Machine-learning estimates, not calculations

zinc-blende SiGe, F substituting for Ge next to Sb on the Si sublattice, an ordered alloy by ML-predicted HSE06 (remark: shallow levels aren't counted) -> transition level above valence band (0/-1) 1.02 eV
Hf0.5Zr0.5O2 in hafnia's polar orthorhombic form, with Hf and Zr in alternate (001) planes, Ga replacing a Hf atom beside a Ca_Hf substitution by estimated HSE06 (remark: shallow levels aren't counted) -> transition level for +1/0 relative to the VBM 0.72 eV
monoclinic HfO2, nearest-neighbour pair of a single B atom replacing Hf and Mg substituting for Hf by ML-estimated HSE06 (remark: shallow levels aren't counted) -> location of ε(-1/-3) above the valence band edge 1.94 eV
silicon, complex of a Se_Si substitution and interstitial Na by ML-HSE06 (remark: shallow levels aren't counted) -> +2/+1 level, VBM-referenced 0.21 eV
cubic GaSb, gallium in place of one antimony atom next to interstitial cobalt by estimated HSE06 (remark: shallow levels aren't counted) -> 0/-1 ionization level above the VBM 0.1 eV
wurtzite GaN, complex of Ba substituting for Ga and an extra, interstitial Ga atom by ML-HSE06 (remark: shallow levels aren't counted) -> thermodynamic charge transition level (+2/0) from the valence band 2.85 eV
bulk 2H-MoS2, Sr_Mo-C_i complex by ML-predicted HSE06 (remark: shallow levels aren't counted) -> position of the 0/-1 level above the VBM 1.24 eV
bixbyite Y2O3, Ti on Y's site next to interstitial Co by estimated HSE06 (remark: shallow levels aren't counted) -> transition level for +2/+1 relative to the VBM 3.44 eV
CuAu-type InGaAs2, nearest-neighbor pair of Sn on the Ga site and C on the In site, an ordered alloy by surrogate HSE06 (remark: shallow levels aren't counted) -> thermodynamic charge transition level (+1/0) from the valence band 0.56 eV
tetragonal SrTiO3, Be in place of one Ti atom paired with Fe on the Sr site by ML-HSE06 (remark: shallow levels aren't counted) -> ε(+2/+1) above the valence band maximum 0.45 eV
wurtzite AlN in P63mc, nearest-neighbour configuration of As on the N sublattice and As on the N sublattice by estimated HSE06 (remark: shallow levels aren't counted) -> transition level above valence band (+1/0) 1.97 eV
zinc-blende GaAs in F-43m, Br on As's site next to In on Ga's site by ML-HSE06 (remark: shallow levels aren't counted) -> ε(+2/0) above the valence band maximum 0.97 eV